In in Ag at 750 K by ML-r2SCAN → segregation free energy at grain boundaries (ΔF_seg) -0.11 eV
B solute in W at 900 K by ML-r2SCAN → segregation free energy at grain boundaries (ΔF_seg) -3.38 eV
I solute in Al at 650 K by ML-r2SCAN → segregation free energy at grain boundaries (ΔF_seg) -1.78 eV
Y solute in Al at 800 K by ML-r2SCAN → segregation free energy at grain boundaries (ΔF_seg) -0.91 eV
Re in Al at 400 K by ML-r2SCAN → segregation free energy at grain boundaries (ΔF_seg) -0.31 eV
Ge in Pd at 400 K by ML-r2SCAN → segregation free energy at grain boundaries (ΔF_seg) -0.63 eV
Tc in Ni at 750 K by ML-r2SCAN → segregation free energy at grain boundaries (ΔF_seg) -0.22 eV
Cl solute in Al at 450 K by ML-r2SCAN → segregation free energy at grain boundaries (ΔF_seg) -1.41 eV
Li solute in Pt at 400 K by ML-r2SCAN → segregation free energy at grain boundaries (ΔF_seg) -0.02 eV
thallium in hexagonal close-packed cobalt at 700 K by ML-r2SCAN → segregation free energy at grain boundaries (ΔF_seg) -0.82 eV
Zr solute in Mo at 450 K by ML-r2SCAN → segregation free energy at grain boundaries (ΔF_seg) -0.66 eV
Tl solute in Cu at 900 K by ML-r2SCAN → segregation free energy at grain boundaries (ΔF_seg) -0.72 eV